Predictions of a model fitted to DFT for materials that may not exist (not first-principles results):

When Ca(111) on Nb2O5(100) (B-type pentoxide structure) is calculated with ML-r²SCAN+rVV10 (remark: this method failed a lab check), the work of separation is 2.87 J/m^2.
When the Ce (001)/NiSi2 (111) interface is calculated with ML-r²SCAN+rVV10 (remark: this method failed a lab check), the work of separation is 3.11 J/m^2.
When the Cu3Au (111)/RuB2 (110) interface is calculated with ML-r²SCAN+rVV10 (remark: this method failed a lab check), the work of separation is 3.18 J/m^2.
We ran ML-r²SCAN+rVV10 on the Ru (0001)/BeO (11−20) interface (remark: this method failed a lab check) and found that its work of separation is 0.95 J/m^2.
When Ga(010) on Si2N2O(110) (sinoite structure) is calculated with ML-r²SCAN+rVV10 (remark: this method failed a lab check), the work of separation is 1.47 J/m^2.
When Pb(111) on BaSO4(001) (baryte structure) is calculated with ML-r²SCAN+rVV10 (remark: this method failed a lab check), the work of separation is 0.28 J/m^2.
We ran ML-r²SCAN+rVV10 on the Sb (0001)/MoN (10−10) interface (remark: this method failed a lab check) and found that its work of separation is 0.65 J/m^2.
We ran ML-r²SCAN+rVV10 on the Ir (111)/BaSO4 (001) interface (remark: this method failed a lab check) and found that its work of separation is 0.57 J/m^2.
When the Ru (0001)/MgO (110) interface is calculated with ML-r²SCAN+rVV10 (remark: this method failed a lab check), the work of separation is 2.16 J/m^2.
We ran ML-r²SCAN+rVV10 on TiN(001) on Si3N4(10−10) (β-silicon nitride structure) (remark: this method failed a lab check) and found that its work of separation is 1.95 J/m^2.
When the Co (0001)/rutile-type SiO2 (110) interface is calculated with ML-r²SCAN+rVV10 (remark: this method failed a lab check), the work of separation is 1.17 J/m^2.
We ran ML-r²SCAN+rVV10 on the Sb (0001)/PtCoO2 (01−12) interface (remark: this method failed a lab check) and found that its work of separation is 0.95 J/m^2.